Estimated by a model fitted to DFT

When the Fe-Fe pair (Fe<sub>C</sub>–Fe<sub>i</sub>) in 4H-carborundum is calculated with ML-HSE06 hybrid DFT, the E<sub>b</sub> for Fe<sub>C</sub><sup>-1</sup> + Fe<sub>i</sub><sup>+1</sup> ⇌ (Fe<sub>C</sub>-Fe<sub>i</sub>)<sup>0</sup> (positive means attraction) is 1.69 eV. We ran estimated HSE06 hybrid DFT on the P-Sn pair (P<sub>Ga</sub>–Sn<sub>Ga</sub>) in wurtzite gallium mononitride (P6<sub>3</sub>mc) and found that its E<sub>b</sub> for P<sub>Ga</sub><sup>+2</sup> + Sn<sub>Ga</sub><sup>+1</sup> ⇌ (P<sub>Ga</sub>-Sn<sub>Ga</sub>)<sup>+3</sup> (positive means attraction) is -0.89 eV.